ML estimates for known or invented materials (not first-principles results).

* barium orthogermanate (P2$_1$/c), nitrogen dopant on a germanium site (N$_{Ge}$): ML-HSE06 (remark: further charges may be stable) trap level E$_t$ − E$_v$ (0/+) 3.05 eV
* Cu$_2$CaSe$_2$ (0001) surface (P$\bar{3}$m1), from the bulk band edges: ML-r2SCAN+rVV10 IP 4.77 eV
* BaScN2 (Cmce): ML-r2SCAN average electron effective mass 1.68 m_0
* gallium telluride (C2/m), interstitial hydrogen atom (H$_{i}$): an ML model of the study of a defect (r2SCAN+rVV10, against HSE06's band edges) (remark: further charges may be stable) defect formation energy at mid-gap under the most favorable growth conditions 1.64 eV